Machine-learning estimates, not calculations

crystal & symmetry & case & theory & complex binding energy, Lu_Hf(-1) + v_Hf(0) → Lu_Hf–v_Hf(-1) [eV] \\
\hline
monoclinic HfO2 & P21/c & Lu at a site normally held by Hf in the first coordination shell of a vacant Hf site & ML-HSE06 & 0.25 \\